Surrogate-model predictions

Compound  Symmetry  System  Functional  Result
α-Al2O3  -  Mg_Al substitution next to a Na atom occupying an Al site  ML-HSE06  binding energy for all-neutral constituents 0.91 eV
ZrSiO4  I41/amd  nearest-neighbor pair of Ta on the Zr site and Ga replacing an O atom  ML-predicted HSE06  binding energy at E_F = mid-gap 0.92 eV